The (001) surface of MgZrS3 (space group Pnma) (from the bulk band edges) was studied in ML-HSE06, where its ionization potential equals 6.75 eV.